Estimates, from a fitted model

# ML-estimated hardness [GPa]; ML-estimated room-temperature thermal conductivity [W/(m K)]; ML-estimated melting point [K]
RuB₁.₂C₀.₈, 16.1 47.7 2003
Mn₇Se₁₂Si, 2.37 1.34 1203
GaAu5 [R32], 2.04 44.8 911
SiTe₄, 1.12 1.00 756
Hf12Zr, 2.26 21.1 2272
intermetallic Ta₃Ni₄, 7.4 20.0 1820
Ti₀.₉₁W₀.₀₉C (titanium tungsten carbide), 31.1 31.0 3150
intermetallic Zr₁.₈₁Ni₂Sn₁.₁₉, 8.7 12.6 1686